ML estimates:

1. P-3m1 PtSe2(0001)/R-3c Al6Ge5(10-11): ML-r²SCAN+rVV10 (remark: this method failed a lab check) work per unit area to separate the interface into two free surfaces 0.86 J/m²
2. Pm-3m NdCd(100)/P212121 BaSiO3(001): ML-r²SCAN+rVV10 (remark: this method failed a lab check) work per unit area to separate the interface into two free surfaces 0.79 J/m²